# A fitted model's guesses for possibly hypothetical materials

compound & method & free energy of solute segregation to grain boundaries [eV] \\
\hline
mercury in nickel at 800 K & ML-r2SCAN & -0.79 \\
gold in copper at 900 K & ML-r2SCAN & -0.32 \\
Sr in Rh at 850 K & ML-r2SCAN & -1.80 \\
niobium in aluminum at 450 K & ML-r2SCAN & -0.39 \\
zinc in platinum at 700 K & ML-r2SCAN & 0.02 \\
hydrogen in nickel at 450 K & ML-r2SCAN & -0.31 \\
thallium in copper at 500 K & ML-r2SCAN & -0.75 \\
I in Ag at 600 K & ML-r2SCAN & -0.63 \\
sodium in aluminum at 500 K & ML-r2SCAN & -0.82 \\
hafnium in tantalum at 600 K & ML-r2SCAN & -0.45 \\
tin in molybdenum at 550 K & ML-r2SCAN & -0.93 \\
carbon in platinum at 600 K & ML-r2SCAN & -0.35 \\
osmium in gold at 400 K & ML-r2SCAN & -0.11 \\
bromine in copper at 900 K & ML-r2SCAN & -1.09 \\
calcium in copper at 650 K & ML-r2SCAN & -1.36 \\
lanthanum in hexagonal close-packed cobalt at 900 K & ML-r2SCAN & -1.79 \\